Calculated results with some random noise added

Calculations on Zr(i)(+2) in bulk hexagonal BN (unpaired electrons: 2) with approximate r2SCAN yield a migration barrier (within the (0 0 1) plane) of 0.53 eV.
Calculations on Si on the Hf site in hafnon, HfSiO4 with approximate HSE06 yield a 0/-1 thermodynamic level (from VBM) of 5.32 eV.
Calculations on the Al_Ga-V_Ga complex in wurtzite GaN (P63mc) with approximate HSE06 yield a reaction energy gain for Al_Ga(0) + v_Ga(-1) → Al_Ga–v_Ga(-1) of -0.26 eV.
With approximate r2SCAN, we obtain for O migration by the interstitial mechanism in CaF2 (Fm-3m) (fluorite-type, charge 0) an energy barrier for diffusion (excluding formation) (in all three dimensions) of 0.38 eV.
With approximate HSE06, we obtain for the first-neighbour pair formed by the C_i defect and the O_i defect in 4H-SiC an energy released by the reaction C_i(-1) + O_i(0) → C_i–O_i(-1) of 2 eV.
With approximate HSE06, we obtain for the Zr_Al-H_i complex in wurtzite AlN (P63mc) (remark: at or just beyond a band edge in HSE06) a transition level above valence band (-1/-2) of 6.04 eV.
With approximate HSE06, we obtain for the nearest-neighbour pair of N substituting for O and the La-on-Hf substitution in monoclinic HfO2 (remark: La_Hf–N_O(+5) may not be converged; La_Hf–N_O(+4) may not be converged; the host may rearrange around La_Hf–N_O(+4)) a +5/+4 charge-state transition energy above the VBM of 0.88 eV.
With approximate HSE06, we obtain for La on Zr's site next to Sr on Zr's site in monoclinic ZrO2 a binding energy of the -3 complex of -0.12 eV.
With approximate HSE06, we obtain for the nearest-neighbour configuration of In substituting for Ga and the N-on-O substitution in beta-Ga2O3 (remark: In_Ga–N_O(+5) can rearrange into a lower defect; the host may rearrange around In_Ga–N_O(+5); In_Ga–N_O(+5) may not be converged) a fixed-charge binding energy for In_Ga(0) + N_O(+4) + h⁺ → In_Ga–N_O(+5) of -1.72 eV.
With approximate HSE06, we obtain for the Zn monovacancy with Ga at a site normally held by Zn as its nearest neighbour in InGaZnO4 (P2/m) (an ordered alloy) (remark: the host may rearrange around Ga_Zn–v_Zn(+2); a lower state of Ga_Zn–v_Zn(+2) may be missing; the host may rearrange around v_Zn(+1); a lower state of v_Zn(+1) may be missing) a complex binding energy for total charge +2 of 0.43 eV.
Calculations on a nearest-neighbor pair of a Be_Ga substitution and arsenic substituting for gallium in zinc-blende GaAs (F-43m) with approximate HSE06 yield a charge-conserving binding energy for As_Ga(+1) + Be_Ga(-1) → As_Ga–Be_Ga(0) of 0.31 eV.
Calculations on the Al_Hf-Sc_Hf pair in Hf0.5Zr0.5O2 in hafnia's polar orthorhombic form, with Hf and Zr in alternate (001) planes with approximate HSE06 (remark: the host may rearrange around Al_Hf–Sc_Hf(0)) yield a charge-neutral pair binding energy of 1.5 eV.